ML-r2SCAN+rVV10 with HSE06 band edges predicts that Bi(0001) on Sr-ended SrZrO3(010) (orthorhombic perovskite structure) has an electron barrier of 3.04 eV.
ML-r2SCAN+rVV10 with HSE06 band edges gives the fluorite-type CeO2(110)/CuAu(101) interface an electron barrier of 1.07 eV.
ML-r2SCAN+rVV10 with HSE06 band edges predicts that Sc(0001) on Si2N2O(110) (sinoite structure) has an electron barrier of 3.05 eV.
ML-r2SCAN+rVV10 with HSE06 band edges predicts that the scheelite-type HfGeO4(001)/Cu(001) interface has an electron barrier of 1.74 eV.
ML-r2SCAN+rVV10 with HSE06 band edges gives the scheelite-type PbWO4(001)/Ni(001) interface an electron barrier of 1.58 eV.
ML-r2SCAN+rVV10 with HSE06 band edges gives the M′-fergusonite-type YTaO4(010)/RuAl(110) interface an electron barrier of 1.18 eV.
ML-r2SCAN+rVV10 with HSE06 band edges predicts that the molybdite-type MoO3(100)/Y(0001) interface has an electron barrier of 0.48 eV.
ML-r2SCAN+rVV10 with HSE06 band edges gives the fluorite-type BaF2(111)/Au(111) interface an electron barrier of 4.52 eV.